Learned estimates of DFT results for known or invented materials (not first-principles results).

With ML-r²SCAN+rVV10, we obtain for Nd3Tl2B3Se5O5 (space group P21/c) a distance to the next conduction band of 0.0 eV. With ML-r2SCAN, we obtain for PdNi₄Ga₅ (space group P4/mmm, no. 123) a mean sound speed of 2.5 km/s. Calculations on Sr₃Cu (space group Cmcm, no. 63) with ML-r²SCAN+rVV10 yield an interband ε2 (1.25 eV) of 17. With ML-r2SCAN, we obtain for Hf₇N₆ (space group R3̄, no. 148) a volume of 13 Å³ per atom. With ML-r²SCAN and HSE06, we obtain for In2RuO6 (space group Pnnm) a refractive index of 2.5. With ML-r2SCAN, we obtain for AuIn₃ (space group Pm3̄m, no. 221) a reflectance (650 nm) of 85 %. Calculations on Cs₂RbMgH₅ (space group Pc, no. 7) with ML-r²SCAN shifted to the HSE06 gap yield an efficiency of an ideal solar cell 0.5 μm thick by direct absorption of 0 %. Calculations on TiCoNi₆ (space group P6̄m2, no. 187) with ML-r2SCAN yield an elastic constant (C11) of 354 GPa.